Surrogate-model predictions

Calculations on Pnma Ru2Si(001) on Fm-3m TaN(100) with surrogate r2SCAN+rVV10 yield a work of separation of 3.42 J/m².

With surrogate r2SCAN+rVV10, we obtain for FeB-type TiB(001) on top of cubic CuBr(110) (remark: this method failed a lab check: work of separation) a work of separation of 2.14 J/m².

With surrogate r2SCAN+rVV10, we obtain for monoclinic Ta2Se3(10-1) on top of cubic KCl(100) (remark: this method failed a lab check: work of separation) a work of separation of 0.28 J/m².

Calculations on cubic NiAl(110) on top of face-centered cubic Au(111) with surrogate r2SCAN+rVV10 yield a work of separation of 2.82 J/m².

Calculations on monoclinic Nb2Se(100) on top of orthorhombic TcP3(100) with surrogate r2SCAN+rVV10 (remark: this method failed a lab check: work of separation) yield a work of separation of 1.81 J/m².

Calculations on Ca(001) on YAlO3(010) (orthorhombic perovskite structure) with surrogate r2SCAN+rVV10 (remark: this method failed a lab check: a work of adhesion's change between two substrates) yield a work of separation of 2.68 J/m².

Calculations on Pnma Cr3C(010) on Im-3m Li(110) with surrogate r2SCAN+rVV10 yield a work of separation of 2.43 J/m².

Calculations on MgCu2-type YNi2(111) on top of rhombohedral LiPb(10-11) with surrogate r2SCAN+rVV10 yield a work of separation of 2.08 J/m².

Calculations on rhombohedral NdAlO3(11-20) on top of orthorhombic LiB3O5(100) with surrogate r2SCAN+rVV10 yield a work of separation of 1.65 J/m².

With surrogate r2SCAN+rVV10, we obtain for P63/mmc Be(0001) on Pnma LaYO3(110) (remark: this method failed a lab check: work of separation) a work of separation of 1.3 J/m².

Calculations on Zr(0001) bonded to MoC(10−11) with surrogate r2SCAN+rVV10 (remark: this method has passed no lab check, and failed one on pairs that react) yield a work of separation of 4.37 J/m².

With surrogate r2SCAN+rVV10, we obtain for face-centered cubic Al(100) on top of cubic CuI(100) (remark: this method failed a lab check: work of separation) a work of separation of 0.79 J/m².

With surrogate r2SCAN+rVV10, we obtain for Fm-3m SrSe(100) on Fddd BaAu2P4(001) a work of separation of 0.55 J/m².

With surrogate r2SCAN+rVV10, we obtain for P63/mmc V2AlC(0001) on Cmc21 Ge2ON2(010) (remark: this method failed a lab check: work of separation) a work of separation of 3.82 J/m².

Calculations on monoclinic NbAs2(001) on top of tetragonal NbAs(001) with surrogate r2SCAN+rVV10 yield a work of separation of 3.95 J/m².

With surrogate r2SCAN+rVV10, we obtain for Cmcm Y3Ge4(001) on R3m NiS(11-20) a work of separation of 2.07 J/m².

With surrogate r2SCAN+rVV10, we obtain for hexagonal YSi2(10-10) on top of orthorhombic PtSi(011) a work of separation of 1.81 J/m².

Calculations on hexagonal Ti(10-10) on top of wurtzite-stannite Cu2MgSiS4(010) with surrogate r2SCAN+rVV10 (remark: this method failed a lab check: work of separation) yield a work of separation of 2.4 J/m².

Calculations on cubic CuI(111)B on top of B3 AlSb(111)A with surrogate r2SCAN+rVV10 yield a work of separation of 0.88 J/m².

With surrogate r2SCAN+rVV10, we obtain for face-centered cubic Pt(111) on top of body-centered cubic V(110) a work of separation of 6.66 J/m².

Calculations on monoclinic TaAs2(20-1) on top of hcp Er(10-11) with surrogate r2SCAN+rVV10 yield a work of separation of 3.35 J/m².

Calculations on Im-3m W(100) on Pnma TiB(101) with surrogate r2SCAN+rVV10 yield a work of separation of 6.08 J/m².

With surrogate r2SCAN+rVV10, we obtain for face-centered cubic Pd(111) on top of rhombohedral MoB2(10-14) a work of separation of 3.91 J/m².

Calculations on monoclinic Al2Ge2O7(110) on top of tetragonal CuGaS2(103) with surrogate r2SCAN+rVV10 yield a work of separation of 1 J/m².

With surrogate r2SCAN+rVV10, we obtain for R-3m B13C2(01-12) on Pnma SnSe(100) (remark: this method failed a lab check: work of separation) a work of separation of 1.67 J/m².

With surrogate r2SCAN+rVV10, we obtain for Ca(111) bonded to MoN(0001) (remark: this method has passed no lab check, and failed one on pairs that react) a work of separation of 3.47 J/m².

Calculations on tetragonal CuGaTe2(110) on top of rhombohedral RbLuS2(10-14) with surrogate r2SCAN+rVV10 yield a work of separation of 0.46 J/m².

With surrogate r2SCAN+rVV10, we obtain for I4/mcm Zr2Ni(101) on I4/mmm Ba4Sb2O(001) (remark: this method failed a lab check: work of separation) a work of separation of 1.36 J/m².

Calculations on C2/m Nb2Se(100) on P42/mnm Ti2N(110) with surrogate r2SCAN+rVV10 yield a work of separation of 2.7 J/m².

Calculations on In(101) on MgWO4(−111) (wolframite structure) with surrogate r2SCAN+rVV10 (remark: this method failed a lab check: a work of adhesion's change between two substrates) yield a work of separation of 0.38 J/m².

Calculations on Cu3Au-type VIr3(111) on top of cubic RuAl(111) with surrogate r2SCAN+rVV10 yield a work of separation of 4.74 J/m².

With surrogate r2SCAN+rVV10, we obtain for hexagonal ScTe(10-13) on top of hexagonal Ru(10-11) a work of separation of 3.21 J/m².